1. Be1 Ga2 S4 (I-4): ML-r2SCAN (remark: without LO-TO splitting) top zone-centre optical mode 536 cm⁻¹
2. glassy SiO$_{2}$-Ta$_{2}$O$_{5}$-Sc$_{2}$O$_{3}$-Al$_{2}$O$_{3}$ (16.1 mol% Ta$_{2}$O$_{5}$, 14 mol% Sc$_{2}$O$_{3}$ and 9.8 mol% Al$_{2}$O$_{3}$, balance SiO$_{2}$): an ML model of a learned potential density 3.86 g/cm^3
3. BiY0.75Al0.25O3/LaSc0.5Al0.5O3 heterojunction on KTaO3(001): an ML model of a dielectric-dependent hybrid + SOC (remark: this method failed a lab check) valence-band offset (BiAl0.25Y0.75O3 minus LaAl0.5Sc0.5O3) 1.03 eV
4. Ca3 O8 V2 (Cmce): ML-r²SCAN+rVV10, quasi-harmonic to first order r²SCAN orientation-averaged coefficient of linear thermal expansion at 300 K 9.3 ppm/°C
5. Ir (Fm-3m), dilute Al impurity: ML-r2SCAN dissolution energy from the elemental solute -1.69 eV
6. SrPt3Au9 (C2/m), (010) surface: ML-BEEF-vdW, on RPBE's structures BEEF-vdW adsorption energy of HCOO -1.61 eV
7. Ga1 Nb1 O4 (C2/m), Fe_Nb: ML-r²SCAN with HSE06 band edges (remark: further charges may be stable) E(−/0) - E_VBM 2.05 eV
8. AlP0.3125As0.6875/Ga0.0625Al0.9375As heterojunction on ZnSe(001): ML-HSE06 + SOC (remark: this method failed a lab check) valence-band offset (AlAs0.6875P0.3125 minus Al0.9375Ga0.0625As) -0.16 eV
9. Ho1 La1 S3 (P21/m), F_S: an ML model of the study of a defect (r²SCAN, against HSE06's band edges) (remark: further charges may be stable) mid-gap defect formation energy in the most favourable chemical-potential limit -0.56 eV
10. Co1 Ga1 O5 Sb1 (P4), (211)-oriented surface, from the bulk band edges: ML-r²SCAN+U ionization potential 6.81 eV
11. Ca3Mo2Si3O12 (Ia-3d): ML-r²SCAN+U and HSE06 low-frequency dielectric constant 9.0
12. Bi2SeTe2 (R-3m), (0001) surface, from the bulk band edges: ML-r²SCAN+rVV10 ionization potential 5.28 eV
13. As1 Ca3 N5 Zr3 (R-3), (10-14)-oriented surface: ML-r2SCAN ionization potential 3.32 eV
14. Co1 Ir3 Mn6 Sb1 Sc1 (P4/mmm): ML-r2SCAN ΔEf -0.40 eV/atom
15. As1 La1 Se1 Sr1 (R3m), Te_Se: ML-HSE06 (remark: further charges may be stable) E(−/0) - E_VBM 1.75 eV
16. amorphous Si0.435B0.565:H (8 at.% H, ρ = 2.360 g/cm³): ML-r²SCAN+rVV10 (remark: a learned potential made the glass) modulus of elasticity in tension 168 GPa
17. a-Al2O3/BaSb interface: ML-r2SCAN (remark: a learned potential made the glass; this method failed a lab check) eWF 3.40 eV
18. Hf1 O8 W2 (C2/c), (11-1)-oriented surface, from the bulk band edges: ML-r2SCAN ionization potential 8.77 eV
19. I4/mmm Pt2Si(100) on Fm-3m VN(100), fit 2: ML-r²SCAN+rVV10 (remark: this method failed a lab check) interfacial work of separation 1.67 J m-2
20. Cd1 Cl12 Cs6 Sr2 (R-3), (11-20)-oriented surface: ML-r2SCAN ionization potential 6.14 eV
21. Cu4ZnPb2S7 (Cc): ML-HSE06 predicted bandgap 0.04 eV
22. Au1 Sb2 (Pa-3): ML-r2SCAN modulus of rigidity 29.4 GPa
23. N2 Pt2 Ti3 (P63/mmc), (0001)-oriented surface: an ML model of the study of adsorption in HSE06 (starting from r²SCAN's structures) OH adsorption energy (HSE06) 1.01 eV
24. Ag5 Fe2 Ga2 Ni1 Re2 (P4mm): ML-r2SCAN intrinsic resistivity at 300 K 20.9 μΩ cm
25. Au1 Ba1 Li1 Si1 Te4 (I-4), (211)-oriented surface: ML-r2SCAN surface energy per unit area 0.28 J m-2
26. Hf2Bi (C2/m): ML-r2SCAN Drude plasma frequency 2.57 eV
27. Ge3 La3 Pt2 Rh1 (P-62m): ML-r2SCAN bulk modulus K 106 GPa
28. amorphous Mg29.3Si10.8Ti3O56.9: ML-HSE06 (remark: a learned potential made the glass) predicted bandgap with tail states 4.75 eV
29. Al1 Gd3 Mg1 S7 (P-1), temperature: 300: ML-r²SCAN+rVV10 isotope-pure κph at T = 300 K, averaged over directions (BTE, r2SCAN) 1.51 W/(m K)
30. ordered Mg0.5Zn0.5InF3 (Fm-3m): ML-r2SCAN hole effective mass 1.57 mₑ
31. ScPd2Sn2 (Pmmn): ML-r2SCAN ΔEf -0.71 eV/atom
32. amorphous iron-silicon-boron-phosphorus (61 at.% Fe, 10 at.% Si, 8 at.% B and 21 at.% P): ML-r2SCAN (remark: a learned potential made the glass) density 6.47 g/cm^3